Estimated by a model fitted to DFT

## Pnma Pt<sub>2</sub>Ge<sub>3</sub>(201) on an I4/mmm In(001) substrate
ML-estimated r2SCAN+rVV10 results
work of interfacial separation: 1.5 J/m2

## P6<sub>3</sub>/mmc Pt<sub>2</sub>B(0001) on a P4<sub>2</sub>/ncm AuBr(001) substrate
ML-estimated r2SCAN+rVV10 results
remark: this method failed a lab check: work of separation
work of interfacial separation: 0.7 J/m2

## Pm-3m TmMg(100) on a Fm-3m ScSe(100) substrate
ML-estimated r2SCAN+rVV10 results
work of interfacial separation: 1.9 J/m2

## Cmcm ZrGe<sub>2</sub>(010) on an I4/mcm Ir<sub>3</sub>Si(110) substrate
ML-estimated r2SCAN+rVV10 results
work of interfacial separation: 5.5 J/m2

## Fd-3m LaRu<sub>2</sub>(110) on a P6<sub>3</sub>/mmc WS<sub>2</sub>(0001) substrate
ML-estimated r2SCAN+rVV10 results
remark: this method failed a lab check: work of separation
work of interfacial separation: 1.5 J/m2

## C2/m Hf<sub>2</sub>Te(001) on a P2<sub>1</sub>/c LaTaO<sub>4</sub>(001) substrate
ML-estimated r2SCAN+rVV10 results
remark: this method failed a lab check: work of separation
work of interfacial separation: 1 J/m2

## LaAlO<sub>3</sub>(11−20) with a Cu(001) overlayer
ML-estimated r2SCAN+rVV10 results
remark: this method failed a lab check: a work of adhesion's change between two substrates
work of separation (WoS): 1.2 J/m2

## P-3m1 CaMg2As2(0001) on Fm-3m GeTe(111)
ML-estimated r2SCAN+rVV10 results
work of interfacial separation: 0.7 J/m2

## Pm-3m BaMoO3(110) on I4/mmm Pt2Si(101)
ML-estimated r2SCAN+rVV10 results
work of interfacial separation: 1.2 J/m2

## Fm-3m TiC(100) on Pm-3m TlCl(100)
ML-estimated r2SCAN+rVV10 results
remark: this method failed a lab check: work of separation
work of interfacial separation: 0.3 J/m2

## I4<sub>1</sub>22 CdAs<sub>2</sub>(100) on a Cmc2<sub>1</sub> Si<sub>2</sub>N<sub>2</sub>O(110) substrate
ML-estimated r2SCAN+rVV10 results
work of interfacial separation: 1.1 J/m2

## ScB<sub>2</sub>(10−11) with an Au(111) overlayer
ML-estimated r2SCAN+rVV10 results
remark: this method has passed no lab check, and failed one on pairs that react
work of separation (WoS): 2.7 J/m2

## P6<sub>3</sub>/mmc Zr<sub>2</sub>InN(0001) on a P4/mbm Mo<sub>3</sub>B<sub>2</sub>(110) substrate
ML-estimated r2SCAN+rVV10 results
work of interfacial separation: 5.4 J/m2

## P6<sub>3</sub>/mmc Ru(10-10) on a Pnma Pt<sub>2</sub>Ge<sub>3</sub>(100) substrate
ML-estimated r2SCAN+rVV10 results
work of interfacial separation: 3.9 J/m2

## I-42d CuBS2(101) on F-43m NdPdBi(110)
ML-estimated r2SCAN+rVV10 results
work of interfacial separation: 1.3 J/m2

## I4<sub>1</sub>md NbP(001) on a R-3m Ti<sub>8</sub>C<sub>5</sub>(01-12) substrate
ML-estimated r2SCAN+rVV10 results
work of interfacial separation: 3.4 J/m2

## Pm-3m AuZn(111) on a Pm-3n Nb<sub>3</sub>Te(111) substrate
ML-estimated r2SCAN+rVV10 results
work of interfacial separation: 3.7 J/m2

## I4/mcm Ni<sub>2</sub>B(211) on a Fd-3m LaNi<sub>2</sub>(100) substrate
ML-estimated r2SCAN+rVV10 results
work of interfacial separation: 3.5 J/m2

## P63/mmc Zr(10-11) on I-42d ZnSnSb2(110)
ML-estimated r2SCAN+rVV10 results
remark: this method failed a lab check: work of separation
work of interfacial separation: 2.4 J/m2

## Fm-3m CoSi<sub>2</sub>(110) on a Pa-3 FeS<sub>2</sub>(100) substrate
ML-estimated r2SCAN+rVV10 results
remark: this method failed a lab check: work of separation
work of interfacial separation: 1.6 J/m2

## P6<sub>3</sub>/mmc Re(0001) on a Pbam Y<sub>4</sub>C<sub>5</sub>(100) substrate
ML-estimated r2SCAN+rVV10 results
work of interfacial separation: 2.3 J/m2

## P63/mmc CuS(0001) on Pm-3m PrHg(111)
ML-estimated r2SCAN+rVV10 results
work of interfacial separation: 3.2 J/m2

## rutile-structured SiO<sub>2</sub>(110) with a Be(0001) overlayer
ML-estimated r2SCAN+rVV10 results
remark: this method failed a lab check: a work of adhesion's change between two substrates
work of separation (WoS): 0.8 J/m2

## Cc Cu2SnS3(010) on F-43m BeTe(110)
ML-estimated r2SCAN+rVV10 results
work of interfacial separation: 1.3 J/m2

## Ca(001) on TaC(001) (rock salt structure)
ML-estimated r2SCAN+rVV10 results
remark: this method has passed no lab check, and failed one on pairs that react
work of separation (WoS): 1.5 J/m2

## Fm-3m KBr(110) on a P2<sub>1</sub>/m ZrSe<sub>3</sub>(001) substrate
ML-estimated r2SCAN+rVV10 results
work of interfacial separation: 0.2 J/m2

## Pm-3m BaNbO3(111) on Fm-3m Na2Te(111)
ML-estimated r2SCAN+rVV10 results
remark: this method failed a lab check: work of separation
work of interfacial separation: 0.6 J/m2

## P6<sub>3</sub>/mmc Os(10-11) on a P4<sub>2</sub>/mnm MoO<sub>2</sub>(001) substrate
ML-estimated r2SCAN+rVV10 results
work of interfacial separation: 3.2 J/m2

## P6<sub>3</sub>/mmc Tc(0001) on a Pnma Ru<sub>2</sub>Si(100) substrate
ML-estimated r2SCAN+rVV10 results
work of interfacial separation: 4.9 J/m2

## P4mm PbTiO<sub>3</sub>(100) on an I4<sub>1</sub>/amd ThCl<sub>4</sub>(100) substrate
ML-estimated r2SCAN+rVV10 results
work of interfacial separation: 0.2 J/m2

## Pm-3m HfIr3(111) on P-3m1 SrMg2N2(0001)
ML-estimated r2SCAN+rVV10 results
remark: this method failed a lab check: work of separation
work of interfacial separation: 1.9 J/m2

## Cmcm Pd<sub>3</sub>S(110) on a F-43m ZrCoBi(110) substrate
ML-estimated r2SCAN+rVV10 results
remark: this method failed a lab check: work of separation
work of interfacial separation: 2.9 J/m2